Machine-learning estimates, not calculations

crystal, symmetry, system, theory, result
3C-SiC, -, P on Si's site next to Te on Si's site, ML-HSE06, charge-neutral pair binding energy -0.28 eV
zinc-blende ZnS, F-43m, Mo_Zn-H_i complex, ML-predicted HSE06, association energy for Mo_Zn(+1) + H_i(+1) → Mo_Zn–H_i(+2) -0.26 eV
β-Si3N4, -, first-neighbour pair formed by an extra Cr atom between lattice sites and a single Se atom replacing N, ML-estimated HSE06, energy gain upon Se_N(0) + Cr_i(0) → Se_N–Cr_i(0) 1.24 eV
monoclinic HfO2, -, As on Hf's site next to Cu on Hf's site, ML-estimated HSE06, binding energy (positive if they attract) (between neutral defects) 3.38 eV